Estimated by a model fitted to DFT

When the Li (110)/TaGe<sub>2</sub> (10-10) interface is calculated with ML-r2SCAN+rVV10, the work per unit area to separate the interface into two free surfaces is 2.17 J/m2.
When the PtS (112)/TeO<sub>3</sub> (01-12) interface is calculated with ML-r2SCAN+rVV10, the work per unit area to separate the interface into two free surfaces is 1.87 J/m2.
We ran ML-r2SCAN+rVV10 on Pm-3m LaPd3(110) on Pa-3 PtAs2(100) (remark: this method failed a lab check: work of separation) and found that its work per unit area to separate the interface into two free surfaces is 2.46 J/m2.
When the Ag<sub>2</sub>O<sub>3</sub> (010)/CdCN<sub>2</sub> (01-12) interface is calculated with ML-r2SCAN+rVV10, the work per unit area to separate the interface into two free surfaces is 1.82 J/m2.
We ran ML-r2SCAN+rVV10 on the Ni<sub>2</sub>In<sub>3</sub> (0001)/cubic CdSe (111)A interface (remark: this method failed a lab check: work of separation) and found that its work per unit area to separate the interface into two free surfaces is 1.54 J/m2.
When the Pd<sub>3</sub>Sn (100)/Os (0001) interface is calculated with ML-r2SCAN+rVV10, the work per unit area to separate the interface into two free surfaces is 4.44 J/m2.
When the AlSb (110)/RuTe<sub>2</sub> (110) interface is calculated with ML-r2SCAN+rVV10, the work per unit area to separate the interface into two free surfaces is 1.19 J/m2.
When the TaRu (101)/MgCl<sub>2</sub> (0001) interface is calculated with ML-r2SCAN+rVV10 (remark: this method failed a lab check: work of separation), the work per unit area to separate the interface into two free surfaces is 0.28 J/m2.